Formula; Space group; System; Functional; Remark; Result
Pc Ag2ZnSiS4(010) on Pnma Ca2Ge(001); -; -; ML-r2SCAN+rVV10 with HSE06 band edges; -; valence offset (film less substrate) -2.28 eV
Al2N; I41/amd; -; ML-r2SCAN meta-GGA; -; bulk modulus 144 GPa
Ag2HgSiTeSe3; P2/m; -; ML-HSE06+SOC; -; hole mass 0.62 m_e
Na(110) on top of ZnO(11-20); -; -; ML-r2SCAN+rVV10; this method failed a lab check; work of separation 1.09 J/m²
Ru(0001) bonded to ζ-Fe2N-structured Mo2C(110); -; -; ML-r2SCAN+rVV10; this method failed a lab check; work of separation 4.70 J/m²
YAl7Ga2Cu2Ag2; P-6; -; ML-r2SCAN meta-GGA; -; formation energy -0.22 eV per atom
Zn3Sr on amorphous Al2O3; -; -; ML-r2SCAN meta-GGA; a learned potential made the glass; unrelaxed work of separation 1.72 J/m²
NaCuAsO4; P21/c; -; ML-r2SCAN meta-GGA; -; mean electron effective mass 18.8 electron masses
In0.75Ga0.25As–Ge heterointerface, pseudomorphic on GaP0.125Sb0.875(001); -; -; ML-HSE06+SOC; this method failed a lab check; electron barrier from the first layer into the second 0.12 eV
Na2SrMgCl6; R3; -; ML-r2SCAN+rVV10; -; mean electron effective mass 0.42 electron masses
YbPdIn2; Cmcm; (010) facet; ML-r2SCAN meta-GGA; -; work function 3.37 eV
SnPbSe4; P21/c; -; ML-r2SCAN, averaged at 300 K, over all directions; -; mean hole mass 0.60 mₑ
Rb3YSc2S6; R-3; -; ML-r2SCAN meta-GGA; -; mean lattice thermal conductivity with one isotope of each element at 300 K by the Boltzmann equation in r2SCAN 2.58 W/(m K)
CoPt2Al2; I4/mmm; neutral Pt vacancy, Pt-rich; ML-r2SCAN meta-GGA; -; formation energy 1.49 eV
iridium containing dissolved bromine at 450 kelvin; -; -; ML-r2SCAN meta-GGA; -; free energy of segregation to grain boundaries -1.85 eV
KSbCl4; P2/c; -; ML-r2SCAN meta-GGA; -; formation energy -1.47 eV per atom
CsTlZnF6; Imma; -; ML-r2SCAN meta-GGA; -; mean electron effective mass 0.70 electron masses
VBe2S4; C2/c; -; ML-r2SCAN+U; -; shear modulus 48.9 GPa
TiNi3/GaSb(001) interface; -; -; ML-r2SCAN with HSE06 band edges; this method failed a lab check; electron barrier 0.41 eV
Sr2Al7Cd3B16Pd5; Pmm2; -; ML-r2SCAN meta-GGA; -; bulk modulus 133 GPa
Ba12Nb3AgF40; I-43m; -; ML-r2SCAN meta-GGA; -; mean electron effective mass 34 electron masses
tantalum containing dissolved selenium at 800 kelvin; -; -; ML-r2SCAN meta-GGA; -; free energy of segregation to grain boundaries -1.66 eV
MgBeO2; R-3m; -; ML-r2SCAN meta-GGA; -; predicted band gap 6.20 eV
HgMg2BeTe4; P-42m; -; ML-r2SCAN+rVV10; -; shear modulus 17.3 GPa